# Values estimated by a neural network for real and hypothetical materials (not first-principles results)

According to an ML model of a dielectric-dependent hybrid + spin-orbit coupling, SrSnO3/Sr0.5Pb0.5SnO3, strained to KTa0.5Sb0.5O3 (001) (remark: this method failed a lab check) has a conduction-band offset (Sr0.5Pb0.5SnO3 minus SrSnO3) of 0.02 eV.